Estimated by a model fitted to DFT

Q: What does ML-HSE06 give for the N vacancy complexed with Se on the N site in beta-Si₃N₄ (remark: shallow levels aren't counted)?
A: The transition level above valence band (-1/-2) is 4.59 eV.

Task: estimate the estimated HSE06 result for Ca on Zr's site next to interstitial Cu in HfZrO4 (space group Pc) (an ordered alloy) (remark: shallow levels aren't counted).
Answer: transition level above valence band (+1/0) 0.96 eV

Q: What does ML-estimated HSE06 give for interstitial Be next to interstitial Cr in HfO2 (space group Pca21) (remark: shallow levels aren't counted)?
A: The transition level above valence band (0/-1) is 5.02 eV.

Q: What does ML-estimated HSE06 give for Cl on the O site complexed with Be on the Al site in alpha-Al₂O₃ (remark: shallow levels aren't counted)?
A: The transition level above valence band (+3/+2) is 0.04 eV.

Task: estimate the surrogate HSE06 result for Ag on Si's site next to Au on Si's site in diamond cubic Si (space group Fd-3m) (remark: shallow levels aren't counted).
Answer: transition level above valence band (0/-1) 0.69 eV

Task: estimate the surrogate HSE06 result for C on S's site next to Ga on Mo's site in 2H-MoS2 (space group P63/mmc) (remark: shallow levels aren't counted).
Answer: transition level above valence band (-1/-2) 0.67 eV

Q: What does estimated HSE06 give for La on the Si site complexed with B on the Hf site in HfSiO₄ (space group I4₁/amd, no. 141) (remark: shallow levels aren't counted)?
A: The transition level above valence band (+1/0) is 0.96 eV.

Q: What does ML-HSE06 give for O on Zn's site next to a vacancy of O in wurtzite ZnO (space group P63mc) (remark: shallow levels aren't counted)?
A: The transition level above valence band (+2/+1) is 1.18 eV.

Task: estimate the estimated HSE06 result for Mg on the Zr site complexed with Hf on the Zr site in zircon (ZrSiO₄) (remark: shallow levels aren't counted).
Answer: transition level above valence band (0/-2) 1 eV

Task: estimate the ML-estimated HSE06 result for Cr in an interstitial position complexed with S on the N site in cubic BN (remark: shallow levels aren't counted).
Answer: transition level above valence band (+1/0) 4.29 eV

Task: estimate the surrogate HSE06 result for Sc on the Si site complexed with Al on the C site in 4H-SiC (remark: shallow levels aren't counted).
Answer: transition level above valence band (+1/0) 0.87 eV

Task: estimate the surrogate HSE06 result for B on Al's site next to interstitial F in rhombohedral LaAlO3 (space group R-3c) (remark: shallow levels aren't counted).
Answer: transition level above valence band (+1/0) 1.11 eV

Task: estimate the ML-HSE06 result for P on the Se site complexed with Cu on the W site in 2H-WSe₂ (space group P6₃/mmc, no. 194) (remark: shallow levels aren't counted).
Answer: transition level above valence band (0/-1) 0.49 eV

Task: estimate the ML-predicted HSE06 result for Mo on In's site next to interstitial In in bixbyite In2O3 (space group Ia-3) (remark: shallow levels aren't counted).
Answer: transition level above valence band (+2/+1) 2.25 eV

Q: What does ML-HSE06 give for interstitial C next to interstitial Ni in tetragonal SrTiO3 (space group I4/mcm) (remark: shallow levels aren't counted)?
A: The transition level above valence band (-1/-2) is 3.23 eV.

Q: What does surrogate HSE06 give for Cd on Ga's site next to Te on N's site in wurtzite GaN (space group P63mc) (remark: shallow levels aren't counted)?
A: The transition level above valence band (+2/+1) is 0.32 eV.

Task: estimate the ML-predicted HSE06 result for Ni in an interstitial position complexed with a substitutional Sn impurity in C (space group Fd3̄m, no. 227) (remark: shallow levels aren't counted).
Answer: transition level above valence band (+1/0) 2.1 eV

Q: What does ML-predicted HSE06 give for Ti on the Si site complexed with F on the O site in sinoite (Si₂N₂O) (remark: shallow levels aren't counted)?
A: The transition level above valence band (+1/0) is 3.18 eV.

Q: What does estimated HSE06 give for Na in an interstitial position complexed with Zn on the Si site in low quartz (SiO₂) (remark: shallow levels aren't counted)?
A: The transition level above valence band (+1/0) is 0.77 eV.

Task: estimate the ML-HSE06 result for Hf on the Ga site complexed with Cu on the Ga site in beta-Ga₂O₃ (space group C2/m, no. 12) (remark: shallow levels aren't counted).
Answer: transition level above valence band (+1/0) 1.31 eV

Q: What does surrogate HSE06 give for the Ca vacancy complexed with P on the F site in CaF₂ (space group Fm3̄m, no. 225) (remark: shallow levels aren't counted)?
A: The transition level above valence band (+1/0) is 3.56 eV.

Q: What does estimated HSE06 give for Fe in an interstitial position complexed with Zn on the Al site in wurtzite AlN (space group P6₃mc, no. 186) (remark: shallow levels aren't counted)?
A: The transition level above valence band (+2/+1) is 0.71 eV.

Q: What does ML-HSE06 give for W on the B site complexed with O on the As site in cubic BAs (remark: shallow levels aren't counted)?
A: The transition level above valence band (+1/0) is 1.11 eV.

Task: estimate the estimated HSE06 result for Fe in an interstitial position complexed with Se on the Te site in cubic CdTe (remark: shallow levels aren't counted).
Answer: transition level above valence band (+2/+1) 0.38 eV